# Neural-network predictions

[ML-DFT-r2SCAN] SrPt2GeMn (P4/nmm): vm = 1.92 km/s
[ML-DFT-r2SCAN] BaPd2CdSn (P4/nmm): vm = 1.59 km/s
[ML-DFT-r2SCAN] Ti4Mn11Ge (Pmmm): vm = 3.63 km/s
[ML-DFT-r2SCAN] La2Mn2SiAs (P-6m2): vm = 3.10 km/s
[ML-r2SCAN+rVV10] Sc4Nb27Ni6S23 (I4/mmm): vm = 3.48 km/s
[ML-r2SCAN+rVV10] CuAuRb4 (P2/c): vm = 1.26 km/s
[ML-DFT-r2SCAN] GdInGe2O7 (P21/c): vm = 3.35 km/s
[ML-DFT-r2SCAN] SrRhFeZn (F-43m): vm = 2.13 km/s
[ML-r2SCAN+rVV10] Y6Bi8Te11 (P3m1): vm = 1.88 km/s
[ML-DFT-r2SCAN] RbSc22C17 (P-1): vm = 4.70 km/s
[ML-r2SCAN+rVV10] Ba2SrS3 (Immm): vm = 2.93 km/s
[ML-DFT-r2SCAN] YbSc9Ni36P23 (P21/c): vm = 3.86 km/s
[ML-DFT-r2SCAN] MgTi4Al4Te4IrPd2 (C2/m): vm = 2.72 km/s
[ML-DFT-r2SCAN] W6Co16Si7 (Fm-3m): vm = 4.01 km/s
[ML-DFT-r2SCAN] Y2AlZn2In2Ag (F-43m): vm = 2.52 km/s
[ML-r2SCAN+U] Ba2CoInO5 (P21): vm = 2.66 km/s
[ML-DFT-r2SCAN] CaGa2Ge2 (I4/mmm): vm = 1.59 km/s
[ML-DFT-r2SCAN] Ca2ScTaO6 (R3): vm = 4.34 km/s
[ML-DFT-r2SCAN] Ba5Te4 (C2/m): vm = 1.86 km/s
[ML-DFT-r2SCAN] ZnSc2Pd4Si4 (Immm): vm = 3.53 km/s
[ML-DFT-r2SCAN] LaNiRhGe2 (I-4m2): vm = 2.75 km/s
[ML-DFT-r2SCAN] Y2FeCo (I41md): vm = 2.50 km/s
[ML-r2SCAN+rVV10] Sr2CuAsP (Pmmn): vm = 2.78 km/s
[ML-DFT-r2SCAN] YTi2Ru3 (P4/mmm): vm = 3.50 km/s